Estimates, from a fitted model

# ML-estimated band-gap energy [electron volts]; ML-estimated melting temperature [K]; ML-estimated bulk modulus [GPa]
Ca$_{2}$GeS$_{2}$O$_{2}$ = 3.8 1554 62
FeSbSe$_{4}$ = 0.77 908 35.4
Cs$_{1.9}$K$_{0.1}$TaAgS$_{4}$ = 2.8 1100 16.3
Rb2PtGeBr6 = 1.9 701 17.1
EuTbCuS$_{3}$ = 1.8 1523 59
Te$_{0.69}$Se$_{0.31}$ = 0.71 653 19.5
SrLaAgTe$_{3}$ = 1.6 1417 37.6
Ca0.91La0.09SnO3 = 4.7 2177 167
K0.75Na0.25H3Se2O6 = 4.8 578 21.6
Rb$_{3}$Cd$_{2}$Br$_{7}$ = 4.0 734 17.0
CsAgH$_{6}$C$_{6}$N$_{4}$ = 3.3 512 12.9
Li3GdSb2 = 0.60 1421 43.5
NaPrS$_{2}$ = 3.3 1759 44.2
Rb$_{3}$ZrCu$_{8}$AuSe$_{9}$ = 1.2 1127 36.5
Pr$_{3}$Hf$_{0.1}$Si$_{1.9}$S$_{8}$Br = 2.9 1517 52
Al6SbP5 = 1.9 1934 83